# Neural-network predictions for materials that may not exist (not first-principles results)

| Crystal | Method | Remark | Hole barrier from the first layer into the second [eV] |
|---|---|---|---|
| junction between InAlAs (75% In) and Al0.5625Ga0.4375As0.5Sb0.5 on a (110) GaSb substrate | ML-HSE06 + spin-orbit coupling | this method failed a lab check | -0.3 |
| Zn0.25Cd0.75S0.5Se0.5/In0.6875Al0.3125P on MgS0.5Se0.5(110) | ML-HSE06 + spin-orbit coupling | this method failed a lab check | -0.5 |